Surrogate-model predictions

Formula  Theory  Remark  W_sep [J/m^2]
hexagonal Ru(10-10)/rhombohedral NaInSe2(10-14) interface  ML-r2SCAN+rVV10  this method failed a lab check: work of separation  2
orthorhombic IrGe(001)/orthorhombic ZrGe2(010) interface  ML-r2SCAN+rVV10  -  2.9